These calculated values have been blurred a little, so none is exact

* HfZrO4 (Pc), W_Hf substitutional defect next to substitutional Al on the Hf site, an ordered alloy: approximate HSE06 binding energy associated with Al_Hf(-1) + W_Hf(+1) → Al_Hf–W_Hf(0) 0.22 eV
* monoclinic HfO2 (P21/c), N on O's site next to Sn on Hf's site: approximate HSE06 (remark: some electrons of N_O–Sn_Hf(-3) may be the host's own) association energy for N_O(-1) + Sn_Hf(-2) → N_O–Sn_Hf(-3) -1.04 eV